| Crystal | Symmetry | System | Functional | Remark | Result |
|---|---|---|---|---|---|
| C8H16N6S2 | C2/c | (10-1) surface | ML-r2SCAN | - | ionization potential 5.42 eV |
| amorphous La69Hf19Al12 oxide | - | - | ML-r2SCAN+rVV10 | a learned potential made the glass | Young's modulus 91 GPa |
| intermetallic Sc₄Re₃In | No. 229 | - | ML-r2SCAN | - | unscreened plasma frequency 4.59 eV |
| uranium aluminum nitride U₄Al₃N | No. 166 | - | ML-r2SCAN | - | r2SCAN plasma frequency 1.94 eV |
| monolayer Bi2Se3 on IrTe2 | - | - | ML-r2SCAN+rVV10 | - | unrelaxed work of adhesion 0.29 J/m^2 |
| zinc fluoride ZnF₂ | No. 136 | (110) face, from the bulk band edges | ML-HSE06 | - | ionization potential 10.36 eV |
| Cu | Fm-3m | dilute Pd solute | ML-r2SCAN | - | impurity solution energy relative to its pure element -0.33 eV |
| amorphous (Hf₀.₄₁Ti₀.₃₃Si₀.₂₆)O₂ | - | - | ML-r2SCAN+rVV10 | a learned potential made the glass | Young's modulus 110 GPa |
| Co3Ga | Fm-3m | (100) surface | ML-r2SCAN | - | surface energy per unit area 2.24 J/m^2 |
| crystalline Ta₃AlIr₄/amorphous Al₂O₃ stack | - | - | ML-r2SCAN | a learned potential made the glass | unrelaxed W_sep 2.86 J/m^2 |
| intermetallic La₃CaPt₈ | No. 160 | - | ML-r2SCAN | - | formation energy -1.14 eV atom⁻¹ |
| BaF₂ (110) on a Ca₃WO₆ (101̄) substrate, lattice match 2 | - | - | ML-r2SCAN+rVV10 with HSE06 band edges | - | VBM of the film relative to the substrate -2.82 eV |
| Ag (100)–ML Sb₂Te₃ interface | - | - | ML-r2SCAN+rVV10 | - | unrelaxed work of adhesion 0.85 J/m^2 |
| SnTaO₂N | No. 2 | - | ML-r2SCAN | - | formation energy -1.85 eV atom⁻¹ |
| manganese cobalt germanide Mn₄CoGe | No. 65 | - | ML-optB86b-vdW | - | predicted VBM–CBM gap 0.00 eV |
| Rh₂Sn/6H-SiC (0001) Schottky contact | - | - | ML-r2SCAN with HSE06 band edges | this method failed a lab check | Schottky barrier to the conduction band 1.19 eV |
| GaAs channel with an amorphous Zr₀.₇Nb₀.₃O₁.₈₄N₀.₂ dielectric | - | - | ML-r2SCAN with hybrid band edges | a learned potential made the glass; this method failed a lab check | ΔE_c (insulator relative to the semiconductor) 0.82 eV |
| Sr₆Ce₃Se₄S₈ | No. 6 | calculated at 300 K | ML-r2SCAN | - | lattice thermal conductivity without isotope scattering 2.23 W m⁻¹ K⁻¹ |
| scandium tantalum oxide ScTaO₄ | No. 13 | Pd-on-Ta substitution (PdTa), under the most favorable growth conditions for the defect | ML-r2SCAN with HSE06 band edges | further charges may be stable | ΔH_f (E_F = E_VBM + E_g/2) 1.61 eV |
| LaRh₂ (110) deposited on Mg₂Sn (110) | - | - | ML-r2SCAN+rVV10 with HSE06 band edges | this method failed a lab check | Schottky barrier to the conduction band 0.22 eV |
| lanthanum iron chromium oxide La₈Fe₇CrO₂₄ | No. 2 | (011̄) face | ML-r2SCAN | - | surface energy per unit area 1.24 J/m^2 |
| Rb4Ga3SnSb3H6 | C2/c | - | ML-r2SCAN+rVV10 | - | predicted VBM–CBM gap 1.38 eV |
| GaSiSbSe | No. 15 | - | ML-r2SCAN+rVV10 | without LO-TO splitting | top zone-centre optical mode 429 cm-1 |
| Ni (100)–ML GeS interface | - | - | ML-r2SCAN+rVV10 | - | unrelaxed work of adhesion 3.51 J/m^2 |